formula, symmetry, case, theory, remark, result
Cd2Al2S5, P-3m1, -, ML-optB86b-vdW, -, formation energy from the elements -0.9 eV per atom
GePd2S4Sr, P3_221, substitutional Ho on the Pd site, ML-r2SCAN with HSE06 band edges, further charges may be stable; 4f levels left out, (+/0) charge transition level above the VBM 1.5 eV
Cu2Zn5, C2/c, -, ML-r2SCAN meta-GGA, -, formation energy from the elements -0.1 eV per atom
Li9Cu10O20, P-1, -, ML-r2SCAN+U, -, shear modulus 41 GPa